film of Fm-3m Ag(100) on P-4m2 AlGaAs2(100) [zincblende (110)]; ML-r2SCAN+rVV10; interface dipole potential step ΔV: -0.44 eV
film of P63/mmc K3P(0001) on R-3m Bi2Te3(0001); ML-r2SCAN+rVV10; interface dipole potential step ΔV: -2.26 eV
film of C2/m As2Te3(201) on F-43m CdTe(100); ML-r2SCAN+rVV10; interface dipole potential step ΔV: -0.41 eV
film of I4/mmm Ba2HfS4(110) on Ia-3 Dy2O3(110); ML-r2SCAN+rVV10; interface dipole potential step ΔV: 1.89 eV
film of Fm-3m RbCl(110) on Pnma GeS(100); ML-r2SCAN+rVV10; interface dipole potential step ΔV: -0.60 eV
film of R-3m RbTmO2(0001) on I-42m Zr3GeO8(103); ML-r2SCAN+rVV10; interface dipole potential step ΔV: -2.22 eV
film of F-43m AlAs(110) on I-42d ZnGeP2(110); ML-r2SCAN+rVV10; interface dipole potential step ΔV: -0.27 eV
Fm-3m CaF2(110) on Pn-3m Cu2O(111); ML-r2SCAN+rVV10; interface dipole potential step ΔV: -1.57 eV
film of F-43m InSb(111)A on P63mc AlN(10-10); ML-r2SCAN+rVV10; interface dipole potential step ΔV: 0.15 eV
film of Fm-3m Ir(110) on Pnma MoO3(100); ML-r2SCAN+rVV10; interface dipole potential step ΔV: -1.59 eV
film of Fm-3m Pt(110) on P-4m2 HgCdTe2(100) [zincblende (110)]; ML-r2SCAN+rVV10; interface dipole potential step ΔV: 1.01 eV
film of Fm-3m Rh(110) on F-43m AlAs(111)B, coincidence cell 3; ML-r2SCAN+rVV10; interface dipole potential step ΔV: -0.72 eV